YInO$_{3}$/CaSnO$_{3}$ interface, coherently strained to (001)-oriented LSAT by an ML model of a dielectric-dependent hybrid + spin-orbit coupling (remark: this method failed a lab check) → barrier height for holes going from YInO$_{3}$ to CaSnO$_{3}$ 1.11 eV
Y$_{0.5}$La$_{0.5}$InO$_{3}$/Ag$_{0.5}$K$_{0.5}$NbO$_{3}$ interface, coherently strained to (001)-oriented KTaO$_{3}$ by an ML model of a dielectric-dependent hybrid + spin-orbit coupling (remark: this method failed a lab check) → barrier height for holes going from La$_{0.5}$Y$_{0.5}$InO$_{3}$ to K$_{0.5}$Ag$_{0.5}$NbO$_{3}$ -0.26 eV
β-Al$_{1.25}$In$_{0.25}$Ga$_{0.5}$O$_{3}$/β-AlGa$_{0.75}$In$_{0.25}$O$_{3}$ interface, coherently strained to ($\bar{2}$01)-oriented β-Al$_{0.5}$In$_{0.25}$Ga$_{1.25}$O$_{3}$ by an ML model of a dielectric-dependent hybrid + spin-orbit coupling (remark: this method failed a lab check) → barrier height for holes going from β-Al$_{1.25}$In$_{0.25}$Ga$_{0.5}$O$_{3}$ to β-AlIn$_{0.25}$Ga$_{0.75}$O$_{3}$ -0.06 eV
PbSnO$_{3}$/PbGe$_{0.5}$Ti$_{0.5}$O$_{3}$ interface, coherently strained to (001)-oriented Ba$_{0.5}$Pb$_{0.5}$TiO$_{3}$ by an ML model of a dielectric-dependent hybrid + spin-orbit coupling (remark: this method failed a lab check) → barrier height for holes going from PbSnO$_{3}$ to PbTi$_{0.5}$Ge$_{0.5}$O$_{3}$ -0.46 eV
NaNbO$_{3}$/KTaO$_{3}$ interface, coherently strained to (001)-oriented NdGaO$_{3}$ by an ML model of a dielectric-dependent hybrid + spin-orbit coupling (remark: this method failed a lab check) → barrier height for holes going from NaNbO$_{3}$ to KTaO$_{3}$ 0.07 eV
β-Ga$_{0.5}$Al$_{1.5}$O$_{3}$/β-AlGaO$_{3}$ interface, coherently strained to (001)-oriented β-Ga$_{2}$O$_{3}$ by an ML model of a dielectric-dependent hybrid + spin-orbit coupling (remark: this method failed a lab check) → barrier height for holes going from β-Al$_{1.5}$Ga$_{0.5}$O$_{3}$ to β-AlGaO$_{3}$ -0.17 eV
β-Al$_{1.25}$In$_{0.25}$Ga$_{0.5}$O$_{3}$/β-Ga$_{1.75}$In$_{0.25}$O$_{3}$ interface, coherently strained to (010)-oriented β-Al$_{0.75}$Ga$_{1.25}$O$_{3}$ by an ML model of a dielectric-dependent hybrid + spin-orbit coupling (remark: this method failed a lab check) → barrier height for holes going from β-Al$_{1.25}$In$_{0.25}$Ga$_{0.5}$O$_{3}$ to β-In$_{0.25}$Ga$_{1.75}$O$_{3}$ -0.12 eV
β-Al$_{0.5}$In$_{0.25}$Ga$_{1.25}$O$_{3}$/β-Ga$_{1.5}$Al$_{0.5}$O$_{3}$ interface, coherently strained to (010)-oriented β-Al$_{0.5}$Ga$_{1.5}$O$_{3}$ by an ML model of a dielectric-dependent hybrid + spin-orbit coupling (remark: this method failed a lab check) → barrier height for holes going from β-Al$_{0.5}$In$_{0.25}$Ga$_{1.25}$O$_{3}$ to β-Al$_{0.5}$Ga$_{1.5}$O$_{3}$ 0.06 eV
NaNbO3/PbHf0.25Ge0.75O3 on LSAT(001) by an ML model of a dielectric-dependent hybrid + spin-orbit coupling (remark: this method failed a lab check) → barrier height for holes going from NaNbO$_{3}$ to PbHf$_{0.25}$Ge$_{0.75}$O$_{3}$ -1.01 eV
β-Al$_{0.25}$In$_{0.25}$Ga$_{1.5}$O$_{3}$/β-In$_{0.5}$Al$_{0.5}$GaO$_{3}$ interface, coherently strained to (010)-oriented β-Al$_{0.5}$In$_{0.25}$Ga$_{1.25}$O$_{3}$ by an ML model of a dielectric-dependent hybrid + spin-orbit coupling (remark: this method failed a lab check) → barrier height for holes going from β-Al$_{0.25}$In$_{0.25}$Ga$_{1.5}$O$_{3}$ to β-Al$_{0.5}$In$_{0.5}$GaO$_{3}$ -0.19 eV
β-Ga$_{0.5}$Al$_{1.5}$O$_{3}$/β-Ga$_{2}$O$_{3}$ interface, coherently strained to ($\bar{2}$01)-oriented β-Al$_{0.5}$Ga$_{1.5}$O$_{3}$ by an ML model of a dielectric-dependent hybrid + spin-orbit coupling (remark: this method failed a lab check) → barrier height for holes going from β-Al$_{1.5}$Ga$_{0.5}$O$_{3}$ to β-Ga$_{2}$O$_{3}$ -0.38 eV
β-Al0.75In0.5Ga0.75O3/β-Al0.75In0.25GaO3 on β-Al0.25In0.25Ga1.5O3(010) by an ML model of a dielectric-dependent hybrid + spin-orbit coupling (remark: this method failed a lab check) → barrier height for holes going from β-Al$_{0.75}$In$_{0.5}$Ga$_{0.75}$O$_{3}$ to β-Al$_{0.75}$In$_{0.25}$GaO$_{3}$ 0.01 eV